orthorhombic P$_{7}$H$_{11}$NO$_{4}$ in Amm2 was studied in ML-r2SCAN+rVV10 shifted to the HSE06 gap, where its efficiency of an ideal solar cell 0.5 μm thick by direct absorption equals 0.5 %.
La3Th2Ge3 in P4/nmm was studied in ML-r²SCAN, where its reflectance (450 nm) equals 50.2 %.
Within ML-r²SCAN, trigonal CaLaAl$_{4}$Si$_{4}$ in P$\bar{3}$m1 is found to have a least unscreened plasma energy over polarisations of 1.26 eV.
A neutral Sb vacancy in rhombohedral YHfZr$_{2}$Sb$_{4}$ in R3m was studied in ML-r²SCAN, where its change of the net moment by a vacancy equals 0.001 μB.
orthorhombic Gd$_{3}$AsO$_{7}$ in C222$_{1}$ was studied in ML-r²SCAN, where its universal anisotropy index equals 0.198.
Within ML-r2SCAN shifted to the HSE06 gap, tetragonal SrAgSF in P4/nmm is found to have an estimated onset above band gap of 0.029 eV.
Within ML-r2SCAN+U+rVV10, Cs3Nb2Br9 in P63/mmc is found to have a hole density of states mass of 5.2 m_e.
cubic TbS in Fm$\bar{3}$m was studied in ML-r2SCAN+rVV10, where its interband ε2 (1.25 eV) equals 1.11.